Estimated by a model fitted to DFT

{"formula": "Pnma ThSe2(101) on I-4 InPS4(100)", "xc": "ML-r²SCAN+rVV10", "interface separation energy [J m-2]": 0.42}